formula, symmetry, method, A_U
LaZnSb3, I4mm, ML-r2SCAN meta-GGA, 1.13
GdIn3Al9, "R32, #155", ML-r2SCAN meta-GGA, 0.204
Pd2NiSi4, "C2/m, #12", ML-r2SCAN meta-GGA, 1.44
AgCr2(As2O7)2, P43, ML-r²SCAN+U, 0.66